Surrogate-model predictions for materials that may not exist (not first-principles results)

Calculations on P4/nmm TaMoN(001) on P-31c Ti3O(0001) with ML-r²SCAN+rVV10 yield a shortest interatomic distance across the interface of 2.08 Å.

Calculations on MnNbO4 (I41md) with ML-PBEsol+U yield a highest longitudinal piezoelectric coefficient g of 13 mV m/N.

Calculations on Cd2ScAlSe2S2 (C2) with ML-r2SCAN yield an effective hole mass for density of states calculations of 1.68 m0.

Calculations on AuHf₃N (Cmcm, #63) with ML-r2SCAN yield a magnetic moment per atom of 0.000 μB/atom.

With ML-r2SCAN, we obtain for BaNi$_{4}$Al$_{2}$Sn (R$\bar{3}$m, rhombohedral) an ε″ (interband, 3 eV) of 8.1.

Calculations on MoAs$_{4}$ (C2/c, monoclinic) with ML-r2SCAN yield a reflectivity at 633 nm of 45.7 %.

Calculations on In$_{8}$As$_{3}$ (C2/m, monoclinic) with ML-r²SCAN+rVV10 yield a V/N of 25.6 A^3/atom.

With ML-r²SCAN shifted to the HSE06 gap, we obtain for FrNaCuNb$_{2}$O$_{7}$ (P2$_{1}$/c, monoclinic) an ideal solar conversion efficiency of a 0.5 micron thick PV cell without phonon-assisted absorption of 0.6 %.

With ML-r2SCAN, we obtain for Ag$_{2}$GdBi (R$\bar{3}$m, rhombohedral) an energy width ΔE of the hyperbolic window of 0.000 eV.

With ML-r2SCAN, we obtain for Li2GeSb (P4/mmm) a magnetic moment per atom of 0.000 μB/atom.

Calculations on Pr$_{2}$Pd$_{2}$Pt$_{6}$P (Amm2, orthorhombic) with ML-r2SCAN yield an atomization energy per atom with SOC of 5.51 eV atom⁻¹.

With ML-r2SCAN, we obtain for Ni$_{3}$Ag (Pm$\bar{3}$n, cubic) a volume-normalized absorption cross section of a small nanosphere in water (400–700 nm) of 19.2 μm²/μm³.